TlHCl2 in P63/mmc, #194 by ML-HSE06 => predicted bandgap energy 4.3 eV
PbAlO3Cl (001) surface in Pnma, #62, from the bulk band edges by ML-r2SCAN+rVV10 => ionization potential (IP) 8.2 eV
Ba5TeSe2ICl in Imm2, #44 by ML-r2SCAN+rVV10 => predicted bandgap energy 0.0 eV
Mg2FePaO6 in R3 by ML-r2SCAN+U => electron effective mass 24 m0
ErSi/InAlP2(110) interface by ML-r²SCAN => areal energy density of the interface -0.3 J m⁻²
La3Ni2Ag2N3 in P4mm, #99 by ML-r²SCAN (remark: without LO-TO splitting) => highest phonon wavenumber at q = 0 (without LO–TO splitting) 585 cm-1
Sc6MoS12 in R-3, Sc migration by the vacancy mechanism, charge: 3, path: the easiest by ML-r2SCAN on a learned potential's paths => migration energy barrier 1.1 eV
AgBeP in P4/nmm, interstitial Ag by ML-HSE06 (remark: further charges may be stable) => trap level E_t − E_v (+/0) 0.9 eV